Machine-learning estimates, not calculations

* TaB2 (10-11) [P6/mmm] on a CuSe2 (101) [Pnnm] substrate: estimated r2SCAN+rVV10 work of separation 1.65 J/m^2
* SrO (100) [Fm-3m] on a Rb2PtCl6 (111) [Fm-3m] substrate: estimated r2SCAN+rVV10 work of separation 0.5 J/m^2